ML estimates:

## La0.5Y0.5ScO3/Ba0.5Sr0.5Zr0.5Ge0.5O3 on KTaO3(001)
an ML model of a dielectric-dependent hybrid with spin–orbit coupling results
remark: this method failed a lab check
band offset CBM(Ba₀.₅Sr₀.₅Zr₀.₅Ge₀.₅O₃) − CBM(La₀.₅Y₀.₅ScO₃): -0.23 eV